Properties predicted by machine learning for known or invented materials (not simulated directly)

Ni–Fe–B glass (52 at.% Ni, 31 at.% Fe and 17 at.% B) by ML-r2SCAN meta-GGA (remark: a learned potential made the glass) → formation energy -0.02 eV/atom
HfGeMo2Se10 (P3) by ML-r2SCAN and r2SCAN+rVV10 → electronic permittivity 9.7
rhombohedral PtTi4N3 (R-3m) by ML-r2SCAN, quasi-harmonic to first order → mean linear thermal expansion at 300 K by r2SCAN 8.2 10⁻⁶/K
crystalline NbW electrode on Al2O3, with 2 interfacial O atoms per nm² by ML-r2SCAN meta-GGA (remark: a learned potential made the glass) → unrelaxed work of separation 2.44 J/m²
trigonal MgAl2C2 (0001)/rhombohedral MgB9N (0001) heterostructure by ML-r2SCAN+rVV10 with HSE06 band edges → valence offset (film less substrate) 0.23 eV
interface of Cd0.6875Mg0.3125Se with CdS0.375Se0.625, coherently strained to (001)-oriented GaSb by ML-HSE06 + spin-orbit coupling (remark: this method failed a lab check) → hole barrier from the first layer into the second -0.08 eV
amorphous Al60B40 oxide by ML-r2SCAN+rVV10 (remark: a learned potential made the glass) → Young's modulus 107 GPa
rhombohedral Sn4Rh2B11 (R-3m) by ML-r2SCAN meta-GGA → bulk modulus 136 GPa